Estimates, from a fitted model

ML-estimated Debye temperature [K]
Fe0.85Ga0.15 (space group Im-3m) | 400
Ni4Sb7.31Sn4.69 (space group Im-3) | 250
NdPtAs2 | 250
lanthanum bismuth antimonide (La3Bi4Sb3) | 180
ytterbium gallium phosphide (YbGaP) | 280
BPd4Rh2Sc2 | 310
Ca2Mn2CuP2O2 | 350
YRu2 | 260
manganese oxide (Mn2O) | 440
O7Si3TeZn2 | 390
Ta-In-Sn compound Ta5InSn2 | 250
lithium palladium bromide (LiPd2Br5) | 150
As6PSe5Sn4 | 190
AsB2LaO | 390
Eu2Ge3Co | 250
Fe-Mg-Cu compound FeMgCu4 | 330
Ge2Ru3Sm | 360
Li0.88Nb3O0.5N3.5 | 470
iron carbide (Fe4C60) | 930
strontium chromium cobalt arsenide (SrCr1.8Co0.2As2) (space group I4/mmm, no. 139) | 260
yttrium cadmium antimonide (YCdSb) | 240
Hf-Lu-Nb-Ni compound HfLuNbNi (space group Im-3m, no. 229) | 220
Mo-Ta-Ti compound MoTaTi | 320
Ga-Nb-Zr compound Ga4Nb2Zr | 420
aluminum potassium silicide (AlKSi) | 350
I2SiTa | 140
Se0.99Ag0.01 (space group Im-3m) | 160
Zr-Cu-Sn compound ZrCuSn | 330
Mn-Al-Pt compound MnAlPt2 | 270
Sr3ZnPdO6 | 410
Lu-Pt-Mg compound LuPt2Mg3 | 240
Al2Au4CeCo5Lu | 240